Estimated by a model fitted to DFT

formula & symmetry & case & theory & remark & result \\
\hline
zinc-blende CdTe & F-43m & Mg on Cd's site next to interstitial N & ML-predicted hybrid DFT (HSE06) & shallow levels aren't counted & transition level below conduction band (+1/0) 1.07 eV \\
zinc-blende AsGa & F-43m & Al–F defect pair (Al_Ga–F_As) & ML-estimated hybrid DFT (HSE06) & shallow levels aren't counted & transition level above valence band (0/-2) 1.28 eV \\